Estimates, from a fitted model

Each compound, then its ML-estimated thermal conductivity κ [W/(m K)]
NdNa0.85K0.15O2 2.3
Cs4Ag2SnBr10 0.32
Zr0.1Hf0.9SiO4 10
As2CaGa2 4.9
Sr(HO)2 8
Ta3FeO6 3.2
Sm3S7Sb 0.78
cubic Cd0.9Zn0.1Se (#216) 3.7
K2LiP 1.9
Na3PSe3 0.9
BeBiCl5 0.67
Rb3Cu8Te6 2.9
NaCeS2 2.0
O7Ru2Tm2 3.6
Ce4B2Mo3S18 1.5
InMnAgTe3 0.9